Surrogate-model predictions

Gd2BiO2(101) covered by K(110) by estimated r²SCAN+rVV10 => work of separation 0.93 J/m²